# Surrogate-model predictions for materials that may not exist (not calculations)

bismuth nickel silver oxide (BiNi₂AgO₄) [Cmmm], (021) surface by ML-RPBE → RPBE adsorption energy of CO -0.53 eV
In₀.₁₈₇₅Al₀.₁₂₅Ga₀.₆₈₇₅As₀.₆₂₅P₀.₃₇₅/Al₀.₅Ga₀.₅As₀.₉₃₇₅P₀.₀₆₂₅ heterostructure, strained to GaAs₀.₂₅P₀.₇₅ (001) by ML-HSE06+SOC (remark: this method failed a lab check) → conduction-band edge of Al₀.₅Ga₀.₅As₀.₉₃₇₅P₀.₀₆₂₅ above that of In₀.₁₈₇₅Al₀.₁₂₅Ga₀.₆₈₇₅As₀.₆₂₅P₀.₃₇₅ -0.11 eV
amorphous Si57Sr37Te6 oxynitride with 35% N by ML-r2SCAN (remark: a learned potential made the glass) → dielectric constant κ (static) 10.2
zirconium gallium boride (Zr₅Ga₃B) [P6₃/mcm] by ML-PBEsol+SOC → bulk resistivity at room temperature 111 μΩ cm
glassy Si₀.₈₅Sc₀.₁₅O₀.₄N₁.₀₂ by ML-r²SCAN+rVV10 (remark: a learned potential made the glass) → formation energy -1.67 eV/atom
CdIn₄P₄Se [R3m], Te atom occupying a P lattice site by ML-DD-RSH-CAM (remark: further charges may be stable) → (0/-1) charge transition level above the VBM 1.80 eV
Cu₃Au(111)/monolayer MoSSe (S side down) contact by ML-r²SCAN+rVV10 with HSE06 band edges (remark: this method failed a lab check) → φBn 0.39 eV
SnI2 [P-3m1] by ML-r²SCAN and r²SCAN+rVV10 → high-frequency relative permittivity 6.53
AuGa₂/GaN(101̄0) interface by ML-r2SCAN → interfacial energy γ 1.20 J m-2
glassy Ge₅₄Si₃₆Mo₁₀ by ML-r2SCAN (remark: a learned potential made the glass) → formation energy 0.24 eV/atom
AcNbON₂ [P4mm] by ML-HSE06 → estimated energy band gap 1.74 eV
MgScInRe₄N₁₀ [Pnma] by ML-r²SCANh (remark: without LO-TO splitting) → top zone-centre optical mode 940 1/cm
copper zinc barium sulfide (Cu₂ZnBaS₄) [I4̄] by ML-r2SCAN → average linear thermal expansion coefficient at 300 K 12.8 ppm/°C
intermetallic Ti₃Mo [Cmcm], (011) surface by ML-r2SCAN → electron work function 3.64 eV
intermetallic Li₂Fe₂In [P3̄m1] by ML-r²SCAN+rVV10 → E_f 0.10 eV/atom
copper niobium oxide (CuNbO₄) [P2/c], (100) surface, from the bulk band edges by ML-r2SCAN → E_vac − E_VBM 7.47 eV
ScAl₂CON [P6₃mc] by ML-r2SCAN (remark: without LO-TO splitting) → top zone-centre optical mode 833 1/cm
MoNO₂F₅ [P1̄] by ML-r2SCAN → r2SCAN high-frequency relative permittivity 2.38
rubidium strontium uranium oxide (Rb₂Sr₂UO₆) [C2/m] by ML-GW (G0W0@r²SCAN) → estimated energy band gap 5.14 eV
AlAsSb (18.75% Sb)/In₀.₁₂₅Al₀.₆₈₇₅Ga₀.₁₈₇₅As₀.₁₂₅P₀.₈₇₅ heterostructure, strained to GaAs (001) by ML-HSE06+SOC (remark: this method failed a lab check) → valence-band edge of AlAs₀.₈₁₂₅Sb₀.₁₈₇₅ above that of In₀.₁₂₅Al₀.₆₈₇₅Ga₀.₁₈₇₅As₀.₁₂₅P₀.₈₇₅ 0.55 eV
AlVInFe₄CoO₁₂ [P2₁/c] by ML-r2SCAN (remark: without LO-TO splitting) → top zone-centre optical mode 748 1/cm
LuInO2(O2) [Cm] by ML-r2SCAN → high-frequency relative permittivity 4.20
glassy HfO₂-B₂O₃-ZrO₂-SiO₂ (molar ratio 64.5:9.3:15.3:10.9) by ML-r²SCAN+rVV10 (remark: a learned potential made the glass) → formation energy -3.46 eV/atom
Ba₀.₅Sr₀.₅TiO₃/CaHfO₃ heterostructure, strained to CaZrO₃ (001) by an ML model of a dielectric-dependent hybrid+SOC (remark: this method failed a lab check) → valence-band edge of Ba₀.₅Sr₀.₅TiO₃ above that of CaHfO₃ 0.80 eV